According to ML-PBE0, Al_{Hf} in HfO2 (Pca2_1) (remark: further charges may be stable) has a transition level above valence band (0/-1) of 1.3 eV. At the ML-r2SCAN with HSE06 band edges level, Cd on Se's site in Ca3MgCd12Se16 (Cc) (remark: further charges may be stable) shows a transition level above valence band (0/-1) of 2.3 eV. According to ML-r2SCAN with HSE06 band edges, H_{i} in ClFPb (P4/nmm) (remark: further charges may be stable) has a transition level above valence band (0/-1) of 3.4 eV. According to ML-r2SCAN+rVV10 with HSE06 band edges, Se_{K} in Ag9K5Ni6Se10 (Cmcm) (remark: further charges may be stable) has a transition level above valence band (0/-1) of 0.5 eV.